Q: What does ML-DFT (r2SCAN) give for CaRhIn (space group P6̄2m)?
A: The shear modulus is 28.1 GPa.